Output of a DFT surrogate for known or invented materials (not first-principles results).

ML-r²SCAN run on triclinic MgGa4Pt2 (space group P1) finished: predicted bandgap = 0.0 eV
ML-r2SCAN+rVV10 run on tetragonal AuHg2GaS4 (space group I-4) finished: predicted bandgap = 0.0 eV
ML-r²SCAN run on orthorhombic Mg9Mn3Zn2Pt (space group Pmm2) finished: predicted bandgap = 0.0 eV
ML-r²SCAN run on tetragonal Ni2HfGeO6 (space group P42/mcm) finished: predicted bandgap = 1.9 eV
ML-r²SCAN run on tetragonal Ba2ZrOTe3 (space group P4/nmm) finished: predicted bandgap = 0.5 eV
ML-r2SCAN+U run on tetragonal Mg3SnV16O36 (space group I4) finished: predicted bandgap = 1.2 eV
ML-r²SCAN run on orthorhombic Cu3NbSe2S2 (space group Pmn21) finished: predicted bandgap = 1.4 eV
ML-r2SCAN+rVV10 run on orthorhombic MgGa2Se4 (space group Cmce) finished: predicted bandgap = 1.6 eV
ML-r2SCAN+rVV10 run on rhombohedral NpSnCl6 (space group R-3) finished: predicted bandgap = 1.2 eV
ML-r2SCAN+rVV10 run on monoclinic C26H39Cl2N2O4Cu (space group C2) finished: predicted bandgap = 2.5 eV
ML-r²SCAN run on orthorhombic UIrAl (space group Pnma) finished: predicted bandgap = 0.0 eV
ML-r²SCAN run on La2VHg2Br4O4F3 (space group P63mc) finished: predicted bandgap = 1.9 eV